Calculated results with some random noise added

approximate DFT-HSE06 gives a substitutional Ag impurity adjacent to an interstitial H atom in Si a complex binding energy for neutral pair from neutral constituents (energy cost of separating the pair) of 1.95 eV.
approximate DFT-HSE06 predicts that a substitutional Mo impurity at the W site adjacent to an interstitial H atom in 2H-WS₂ (P6₃/mmc) has an acceptor level (-/0) below E_c of -0.15 eV.
approximate DFT-HSE06 predicts that a substitutional Al impurity at the Si site adjacent to a substitutional C impurity at the Si site in low quartz (SiO₂) has a complex binding energy for (Al_Si–C_Si) (q = 0) from Al_Si (q = 0) + C_Si (q = 0) (energy cost of separating the pair) of 1.23 eV.
approximate DFT-HSE06 gives a substitutional C impurity at the N site adjacent to a substitutional C impurity at the N site in GaN a transition level (-/2+) above E_v of 1.32 eV.
approximate DFT-HSE06 predicts that a substitutional As impurity at the Si site adjacent to a substitutional P impurity at the C site in 4H-SiC (P6₃mc) (remark: As_Si–P_C(0) can rearrange into a lower defect) has a complex binding energy for Fermi level at the conduction band minimum (energy cost of separating the pair) of 0.93 eV.
approximate DFT-HSE06 gives Y on Al's site next to a vacancy of Al in α-Al2O3 (R-3c) (remark: Y_Al–v_Al can rearrange into a lower defect) an acceptor level (-/0) below E_c of 6.35 eV.
approximate DFT-r2SCAN gives migration of the Mg interstitial in CdTe (q = +2) an energy barrier for three-dimensional migration of 0.82 eV.
approximate DFT-r2SCAN predicts that migration of the Si interstitial in rhombohedral LiTaO₃ (q = +2) has an energy barrier for three-dimensional migration of 2.81 eV.
approximate DFT-HSE06 predicts that a substitutional F impurity at the O site adjacent to a substitutional Mg impurity at the Hf site in HfO₂ (Pca2₁) has a transition level (3-/-) below E_c of 0.24 eV.
approximate DFT-HSE06 gives a substitutional As impurity at the Si site adjacent to a substitutional P impurity at the Ge site in zinc-blende SiGe (modeled as an ordered alloy) (remark: As_Si–P_Ge(+2) can rearrange into a lower defect; As_Si–P_Ge can rearrange into a lower defect) a double donor level (+/2+) above E_v of 0.18 eV.
approximate DFT-HSE06 gives a substitutional N impurity at the O site adjacent to an In vacancy in bixbyite In₂O₃ a complex binding energy for Fermi level at the conduction band minimum (energy cost of separating the pair) of 1.28 eV.
approximate DFT-r2SCAN predicts that Ta-vacancy-assisted migration of Ta-site Si in WC-type TaN has a migration energy in the (0 0 1) plane of 3.98 eV.
approximate DFT-r2SCAN gives migration of the Cu interstitial in bixbyite Y₂O₃ (q = +1) (remark: The test that the top is a first-order saddle didn't settle) an energy barrier for three-dimensional migration of 1.06 eV.
approximate DFT-r2SCAN gives migration of the Ag interstitial in AlAs (q = +1) an energy barrier for three-dimensional migration of 0.49 eV.
approximate DFT-HSE06 predicts that a substitutional Mg impurity at the B site adjacent to an interstitial H atom in cubic BN has a transition level (2-/0) above E_v of 4.53 eV.
approximate DFT-HSE06 gives a substitutional Sb impurity adjacent to a substitutional Sn impurity in Ge a complex binding energy for neutral pair from neutral constituents (energy cost of separating the pair) of 0.1 eV.